Values estimated by a neural network for materials that may not exist (not simulated directly).

niobium(100) on scandium digermanide (010) by ML-r2SCAN+rVV10 -> contact potential difference Φ(Nb) − Φ(ScGe₂) -1.7 eV
titanium aluminide (110) on titanium nitride (100) by ML-r2SCAN+rVV10 -> contact potential difference Φ(TiAl) − Φ(TiN) 1.3 eV
Hf₃Te₂(001) on platinum manganese (101) by ML-r2SCAN+rVV10 -> contact potential difference Φ(Hf₃Te₂) − Φ(MnPt) -0.9 eV
lanthanum antimonide (100) on Ta₅B₆(010) by ML-r2SCAN+rVV10 -> contact potential difference Φ(LaSb) − Φ(Ta₅B₆) -1.5 eV